Estimates for ideal, clean interfaces

TiSi<sub>2</sub>(010) [Fddd]/C40 NbGe<sub>2</sub>(10-11) interface
functional: ML-predicted r2SCAN+rVV10
interfacial work of separation: 2.6 J m⁻²

cubic V<sub>3</sub>Sn(110)/orthorhombic K<sub>2</sub>PtS<sub>2</sub>(001) interface
functional: ML-predicted r2SCAN+rVV10
remark: this method failed a lab check: work of separation
interfacial work of separation: 1.2 J m⁻²

tetragonal TiGa<sub>3</sub>(112)/rhombohedral Ga<sub>2</sub>O<sub>3</sub>(01-12) interface
functional: ML-predicted r2SCAN+rVV10
remark: this method failed a lab check: work of separation
interfacial work of separation: 1.9 J m⁻²

Mo<sub>2</sub>N(101) covered by Au(001)
functional: ML-predicted r2SCAN+rVV10
remark: this method has passed no lab check, and failed one on pairs that react
interfacial work of separation: 2.5 J m⁻²

N-terminated Ta<sub>2</sub>N(11−21) covered by In(101)
functional: ML-predicted r2SCAN+rVV10
remark: this method has passed no lab check, and failed one on pairs that react
interfacial work of separation: 1.1 J m⁻²

orthorhombic Sr<sub>3</sub>As<sub>4</sub>(110)/cubic PtP<sub>2</sub>(100) interface
functional: ML-predicted r2SCAN+rVV10
interfacial work of separation: 1.3 J m⁻²

P63/mcm Zr5Al3C(10-11) on P63mc ZnO(10-10)
functional: ML-predicted r2SCAN+rVV10
remark: this method failed a lab check: work of separation
interfacial work of separation: 2.5 J m⁻²

cubic ZnS(110)/rock-salt NdN(100) interface
functional: ML-predicted r2SCAN+rVV10
interfacial work of separation: 0.9 J m⁻²

tetragonal FePt(100)/rhombohedral RbLuS<sub>2</sub>(10-14) interface
functional: ML-predicted r2SCAN+rVV10
remark: this method failed a lab check: work of separation
interfacial work of separation: 1.2 J m⁻²

tetragonal Ti<sub>3</sub>Ge(110)/hexagonal V<sub>2</sub>AlC(0001) interface
functional: ML-predicted r2SCAN+rVV10
interfacial work of separation: 4.3 J m⁻²

fcc Cu(110)/tetragonal Co<sub>2</sub>B(211) interface
functional: ML-predicted r2SCAN+rVV10
interfacial work of separation: 3.5 J m⁻²

hexagonal WN(10-10)/tetragonal AlInAs<sub>2</sub>(112) [zincblende (110)] interface
functional: ML-predicted r2SCAN+rVV10
remark: this method failed a lab check: work of separation
interfacial work of separation: 0.7 J m⁻²

BeAl<sub>2</sub>O<sub>4</sub>(100) covered by Ti(0001)
functional: ML-predicted r2SCAN+rVV10
remark: this method failed a lab check: a work of adhesion's change between two substrates
interfacial work of separation: 2.4 J m⁻²

hexagonal NbSi<sub>2</sub>(0001)/hexagonal K<sub>3</sub>As(0001) interface
functional: ML-predicted r2SCAN+rVV10
remark: this method failed a lab check: work of separation
interfacial work of separation: 0.7 J m⁻²

cubic CoAl(100)/cubic TiC(100) interface
functional: ML-predicted r2SCAN+rVV10
interfacial work of separation: 4.7 J m⁻²

cubic ThN(111)/rhombohedral Bi(01-12) interface
functional: ML-predicted r2SCAN+rVV10
interfacial work of separation: 2.4 J m⁻²